Learned estimates of DFT results for materials that may not exist:

When NiZrGe2O7 (P2_12_12) is calculated with ML-DFT-HSE06, the high-frequency dielectric constant ε_∞ is 3.70.

When LaGa3O6 (C2/c) is calculated with ML-DFT-r2SCAN, the high-frequency dielectric constant ε_∞ is 3.63.

When CsTh2As2P (Cc) is calculated with ML-DFT-HSE06, the high-frequency dielectric constant ε_∞ is 9.3.

We ran ML-DFT-r2SCAN on Cs7TlTe4Se8O8 (P-1) and found that its high-frequency dielectric constant ε_∞ (r2SCAN) is 4.14.

When YCuZrS4 (Imma) is calculated with ML-DFT-HSE06, the high-frequency dielectric constant ε_∞ is 7.62.

When Li12AlP3O63 (Cc) is calculated with ML-DFT-r2SCAN, the high-frequency dielectric constant ε_∞ (r2SCAN) is 2.85.

We ran ML-r2SCAN0 on La4MgSi3O13 (P6_3) and found that its high-frequency dielectric constant ε_∞ is 3.17.

When K3SnTeF5 (P2_1) is calculated with ML-DFT-r2SCAN, the high-frequency dielectric constant ε_∞ (r2SCAN) is 2.61.

When Sn12Ge11TeO48 (Pm) is calculated with ML-DFT-HSE06, the high-frequency dielectric constant ε_∞ is 3.96.

We ran ML-DFT-r2SCAN on Cs2TeBrClF4 (P-1) and found that its high-frequency dielectric constant ε_∞ (r2SCAN) is 2.54.

When Sr2Mg9B7HN14 (P2_1/m) is calculated with ML-DFT-r2SCAN, the high-frequency dielectric constant ε_∞ (r2SCAN) is 3.63.

When RbNa2Co3O6 (Pna2_1) is calculated with ML-DFT-r2SCAN, the high-frequency dielectric constant ε_∞ (r2SCAN) is 4.61.

When HfCoRuAl (F-43m) is calculated with ML-DFT-HSE06, the high-frequency dielectric constant ε_∞ is 26.6.

When CePaMoO6 (P-31c) is calculated with ML-r2SCAN+U and HSE06, the high-frequency dielectric constant ε_∞ is 5.66.

When Ca2ZrGeO6 (R3m) is calculated with ML-DFT-r2SCAN, the high-frequency dielectric constant ε_∞ (r2SCAN) is 4.04.

We ran ML-DFT-r2SCAN on Hf3Sc6Mn3In2Se21 (P-1) and found that its high-frequency dielectric constant ε_∞ (r2SCAN) is 8.6.

When Pb2ZnF6 (P4_2/ncm) is calculated with ML-DFT-HSE06, the high-frequency dielectric constant ε_∞ is 2.95.

When GeSiLa2As4O13 (P1) is calculated with ML-DFT-HSE06, the high-frequency dielectric constant ε_∞ is 3.33.

We ran ML-DFT-HSE06 on Rb2MnF5 (P4/nmm) and found that its high-frequency dielectric constant ε_∞ is 2.11.

We ran ML-HSE06, on the structure from r2SCAN on MnBi6TeSe4S5 (Fd-3m) and found that its high-frequency dielectric constant (HSE06) is 12.7.

We ran ML-DFT-r2SCAN on Zn2CdSn4HgP8 (P-1) and found that its high-frequency dielectric constant ε_∞ (r2SCAN) is 11.7.

We ran ML-DFT-HSE06 on Pb2SnO5 (P3) and found that its high-frequency dielectric constant ε_∞ is 4.97.

When Ca3AsP2 (I222) is calculated with ML-DFT-r2SCAN, the high-frequency dielectric constant ε_∞ (r2SCAN) is 8.3.

When Cs3Rb2ReO6 (C2/m) is calculated with ML-DFT-r2SCAN, the high-frequency dielectric constant ε_∞ is 3.66.